Machine-learning estimates, not calculations

ML-predicted HSE06 hybrid DFT predicts that an In-for-Hf substitution next to a F interstitial in polar orthorhombic hafnium oxide (No. 29) (remark: shallow levels aren't counted) has a transition level below conduction band (-1/-2) of 4.6 eV.
surrogate HSE06 hybrid DFT gives a Sn-for-Al substitution next to a Ti-for-Al substitution in corundum (alumina) (remark: shallow levels aren't counted) a transition level below conduction band (+1/0) of 2.63 eV.